rhombohedral Ga10MgO16 (space group R3m), temp. 300 K; ML-r2SCAN; isochoric heat capacity per unit volume 2.95 MJ/(m³ K)
cubic Ca6HfO8 (space group Fm-3m), temp. 300 K; ML-r2SCAN; isochoric heat capacity per unit volume 2.37 MJ/(m³ K)
monoclinic CuK2O12P4 (space group Cc), temp. 300 K; ML-r²SCAN+U; isochoric heat capacity per unit volume 1.95 MJ/(m³ K)
rhombohedral In3O6Sc (space group R-3), temp. 300 K; ML-r2SCAN; isochoric heat capacity per unit volume 2.56 MJ/(m³ K)